Crystal & Symmetry & Functional & Plasma frequency ω$_p$ [eV] \\
\hline
Ni4Pt & I4/m & ML-r²SCAN & 6.00 \\
Pt$_2$Ni$_2$Cu$_3$ & No. 12 & ML-r²SCAN & 4.42 \\
La$_5$Ag$_2$Bi$_3$As$_3$ & No. 5 & ML-r2SCAN+rVV10 & 1.98 \\
Ti$_2$VAg & No. 123 & ML-r²SCAN & 3.16 \\
Sr$_2$Zn$_5$CoPd$_5$ & No. 69 & ML-r²SCAN & 3.03 \\
Y$_6$RhAg$_2$C & No. 14 & ML-r²SCAN & 1.79 \\
La$_6$Sb$_2$PTe$_3$ & No. 12 & ML-r²SCAN & 2.94 \\
Nb$_4$ZnGaN$_2$ & No. 187 & ML-r²SCAN & 3.67 \\
Ca$_2$MgRuO$_6$ & No. 12 & ML-r²SCAN & 1.35 \\
HfSc7Ti10Ga8Bi2 & Cmcm & ML-r²SCAN & 1.54 \\
Y$_3$N$_2$S & No. 194 & ML-r²SCAN & 3.47 \\
Ca$_3$PdAl$_3$Ga$_2$ & No. 189 & ML-r²SCAN & 4.06 \\